# Learned estimates of DFT results for possibly hypothetical materials

With ML-DFT (r2SCAN), we obtain for Mn2WSi (Fm-3m, No. 225) a ρ0λ product of 44.4 ×10⁻¹⁶ Ω m².
Calculations on MgVIr6 (P4/mmm, No. 123) with ML-DFT (r2SCAN) yield a ρ0λ product of 8.3 ×10⁻¹⁶ Ω m².
With ML-DFT (r2SCAN), we obtain for Mo2MgBe (Fm-3m, No. 225) a ρ0λ product of 17.0 ×10⁻¹⁶ Ω m².
Calculations on Sr2Ir4AlSi3 (P-4m2, No. 115) with ML-DFT (r2SCAN) yield a ρ0λ product of 17.6 ×10⁻¹⁶ Ω m².
Calculations on NbSi2Te6 (C2/m, No. 12) with ML-r²SCAN+rVV10 yield a ρ0λ product of 48.1 ×10⁻¹⁶ Ω m².
Calculations on Ti2Zn3Ga3Ir8 (P4mm, No. 99) with ML-DFT (r2SCAN) yield a ρ0λ product of 22.6 ×10⁻¹⁶ Ω m².
Calculations on BaLa4In3FeAg2 (P312, No. 149) with ML-DFT (r2SCAN) yield a ρ0λ product of 36.3 ×10⁻¹⁶ Ω m².
With ML-DFT (r2SCAN), we obtain for Ti4Al2Si4Ge8W9 (C2, No. 5) a ρ0λ product of 30.8 ×10⁻¹⁶ Ω m².
Calculations on CoAg2Au (C2/m) with ML-DFT (r2SCAN) yield a ρ0λ product of 13.9 ×10⁻¹⁶ Ω m².
With ML-DFT (r2SCAN), we obtain for HfCuGeSi (P4/nmm, No. 129) a ρ0λ product of 15.6 ×10⁻¹⁶ Ω m².
Calculations on ZrRhIr (P63/mmc, No. 194) with ML-DFT (r2SCAN) yield a ρ0λ product of 12.0 ×10⁻¹⁶ Ω m².
Calculations on Y2MnNb3 (R-3m, No. 166) with ML-DFT (r2SCAN) yield a ρ0λ product of 15.2 ×10⁻¹⁶ Ω m².
Calculations on Sc40Si2Ru20C3F15 (R-3m, No. 166) with ML-DFT (r2SCAN) yield a ρ0λ product of 36.6 ×10⁻¹⁶ Ω m².
Calculations on Cu9Ag10Pd3 (P4/mmm, No. 123) with ML-DFT (r2SCAN) yield a ρ0λ product of 11.1 ×10⁻¹⁶ Ω m².
Calculations on SrBaAu2As2 (P1) with ML-DFT (r2SCAN) yield a ρ0λ product of 289 ×10⁻¹⁶ Ω m².
With ML-DFT (r2SCAN), we obtain for Y2NiAl3 (P-3m1, No. 164) a ρ0λ product of 19.9 ×10⁻¹⁶ Ω m².